Machine-learning estimates for possibly hypothetical materials (not first-principles results).

Within ML-r2SCAN meta-GGA, orthorhombic Au12Ge2Hg2P in Fmmm is found to have a width of hyperbolic range of 0.000 eV. orthorhombic calcium silver gallium silicide (Ca2AgGaSi2) in Fmmm was studied in ML-r2SCAN meta-GGA, where its width of hyperbolic range equals 0.002 eV. monoclinic intermetallic Sr8Ag2Au in C2/m was studied in ML-r2SCAN meta-GGA, where its width of hyperbolic range equals 0.000 eV. orthorhombic lithium calcium cadmium antimonide (LiCa6CdSb2) in Cmcm was studied in ML-r2SCAN meta-GGA, where its width of hyperbolic range equals 0.003 eV. orthorhombic intermetallic HfRhIn in Cmcm was studied in ML-r2SCAN meta-GGA, where its width of hyperbolic range equals 0.000 eV. La2Ni3ZnAs4 in P-4m2 was studied in ML-r2SCAN meta-GGA, where its width of hyperbolic range equals 0.000 eV. tetragonal nickel palladium indium boride (Ni2PdInB) in P4/mmm was studied in ML-r2SCAN meta-GGA, where its width of hyperbolic range equals 0.000 eV. hexagonal GeSSe2Sn2Y6 in P-6m2 was studied in ML-r2SCAN+rVV10, where its width of hyperbolic range equals 0.000 eV.